Machine-learning estimates for known or invented materials.

Within ML-r²SCAN, ScTaBC in Cmcm is found to have an elastic constant (C33) of 440 GPa.
Within ML-r²SCAN, Fe3Ni2Si4 in C2/m is found to have an elastic constant (C33) of 346 GPa.
ThSc3Si3PdPt12 in C2/m was studied in ML-r²SCAN, where its elastic constant (C33) equals 285 GPa.
Sr4In5 in P63/mmc was studied in ML-r²SCAN, where its elastic constant (C33) equals 59 GPa.
Within ML-r2SCAN+rVV10, PTe3 in Cmcm is found to have an elastic constant (C33) of 63 GPa.
Within ML-r²SCAN, Pd6CuBi in P4/mmm is found to have an elastic constant (C33) of 181 GPa.
Within ML-r²SCAN, Sr2Rh4ZnSb3 in P-4m2 is found to have an elastic constant (C33) of 144 GPa.
KBiF4 in C2/c was studied in ML-r2SCAN+rVV10, where its elastic constant (C33) equals 76 GPa.
Within ML-r²SCAN, Cu11Mo4Pt in C2221 is found to have an elastic constant (C33) of 307 GPa.
Within ML-r²SCAN, Zr4Sn2N in I4/mmm is found to have an elastic constant (C33) of 215 GPa.
Ti3Al5 in Cmcm was studied in ML-r²SCAN, where its elastic constant (C33) equals 206 GPa.
NaCaIrF6 in P212121 was studied in ML-r2SCAN+U, where its elastic constant (C33) equals 68 GPa.
Within ML-r²SCAN, Zr3Ta2Ti29Fe4 in P-3m1 is found to have an elastic constant (C33) of 172 GPa.
Ir3Ni2Si4 in C2/m was studied in ML-r²SCAN, where its elastic constant (C33) equals 389 GPa.
Within ML-r²SCAN, Hf2Nb12Cr9Pb in P4/mmm is found to have an elastic constant (C33) of 217 GPa.
La5Zn6AsPd16 in I4mm was studied in ML-r²SCAN, where its elastic constant (C33) equals 155 GPa.
Within ML-r²SCAN, MgZn2Nb in Cmcm is found to have an elastic constant (C33) of 167 GPa.
Within ML-r2SCAN+rVV10, InP2Se4Br in I41/a is found to have an elastic constant (C33) of 36 GPa.
Nb6Ge3Se13S in Pmmn was studied in ML-r²SCAN, where its elastic constant (C33) equals 81 GPa.
Fe6RhZn in P4/mmm was studied in ML-r²SCAN, where its elastic constant (C33) equals 232 GPa.
Within ML-r²SCAN, Ca2NiPdGe2 in P-4m2 is found to have an elastic constant (C33) of 101 GPa.
C16H4N4Cl4 in P-1 was studied in ML-r2SCAN+rVV10, where its elastic constant (C33) equals 34 GPa.
Li3Y3Ti8Cu6O26 in R3m was studied in ML-r²SCAN, where its elastic constant (C33) equals 227 GPa.
Zn2GaAl2 in Cmm2 was studied in ML-r²SCAN, where its elastic constant (C33) equals 113 GPa.